## NaCdAuTe2 [Pccm]
ML-r2SCAN+rVV10 results
estimated band gap: 1.53 eV

## MoPd2Sn2 [Pmmn], neutral vacant Mo site (Vac_{Mo}), Mo-rich regime
ML-r2SCAN meta-GGA results
formation energy: 0.79 eV

## Mg7Tl6Te3Se7 [Pmm2], temperature: 300
ML-r2SCAN+rVV10 results
mean lattice thermal conductivity with one isotope of each element at 300 K by the Boltzmann equation in r2SCAN: 0.61 W/(m K)

## Se8Ge3AsTe4 [R-3m]
ML-r2SCAN meta-GGA results
formation energy: -0.07 eV/atom

## ordered ZnTe0.5Se0.5 [P-4m2], substitutional Pt on the Zn site (Pt_{Zn})
an ML model of the study of a defect (r2SCAN+rVV10, against HSE06's band edges) results
remark: further charges may be stable
defect's formation energy in mid-gap, under the growth that favours it: 1.80 eV

## BaAg6BF18 [Im-3m]
ML-r2SCAN meta-GGA results
plasma frequency: 1.75 eV

## Ag10Si4O13 [P-1]
ML-HSE06 hybrid DFT results
estimated band gap: 1.62 eV

## PtSn2/InGaP2(001)
ML-r2SCAN with HSE06 band edges results
remark: this method failed a lab check
electron barrier: 0.98 eV

## RbSmSe2(10-11) [R-3m]/AlAsO4(01-12) [P3121] heterojunction
ML-r2SCAN+rVV10 with HSE06 band edges results
remark: 4f levels left out
valence offset (film less substrate): 3.63 eV

## Fm-3m Ag(100) on P63mc AlN(10-10), fit 2
ML-r2SCAN+rVV10 with HSE06 band edges results
remark: this method failed a lab check
electron barrier: 3.13 eV

## In0.3125Ga0.6875As0.25Sb0.75/In0.125Al0.75Ga0.125As0.1875Sb0.8125 heterostructure grown on In0.3375Al0.6625As(110)
ML-HSE06+SOC results
remark: this method failed a lab check
electron barrier from the first layer into the second: 0.21 eV

## YF3 [Pnma], O on F's site
ML-DD-RSH-CAM results
remark: further charges may be stable
transition level above valence band (0/-1): 6.51 eV

## SrMgNi2 [Pmma], (001) facet
ML-r2SCAN meta-GGA results
surface energy: 0.46 J/m2

## LaIn2Bi2 [Cmcm]
ML-r2SCAN+rVV10 results
plasma frequency: 4.59 eV

## Zr6V18Cu15Si5Pd4 [R-3]
ML-r2SCAN meta-GGA results
plasma frequency: 1.37 eV

## N2H7In7P2ICl [P21/c], (10-2) facet
ML-r2SCAN meta-GGA results
ionization energy: 5.25 eV

## Si1−xGex (x = 0.25)/Si1−xGex (x = 0.84375) heterostructure grown on Sn(001)
ML-HSE06+SOC results
remark: this method failed a lab check
hole barrier from the first layer into the second: -0.26 eV

## La2IrTa3Se12 [P-1], (001) facet
ML-r2SCAN meta-GGA results
ionization energy: 5.67 eV

## InSCl [P3m1]
ML-r2SCAN+rVV10 results
shear modulus: 14.7 GPa

## Ta3Pd4 [I4/mmm], (001) facet
ML-r2SCAN meta-GGA results
surface energy: 1.89 J/m2

## amorphous Se76Ba18In6
ML-r2SCAN meta-GGA results
remark: a learned potential made the glass
static dielectric constant: 14.6

## Ta4GeC2Sb2 [P63/mmc]
ML-r2SCAN meta-GGA results
plasma frequency: 4.48 eV

## GePSe [Pnna], (001) surface
ML-r2SCAN+rVV10 results
ionization energy: 6.03 eV

## Cr2AlC(0001) [P63/mmc] grown on SrPd2(111) [Fd-3m]
ML-r2SCAN+rVV10 results
remark: this method failed a lab check
work of separation: 2.67 J/m²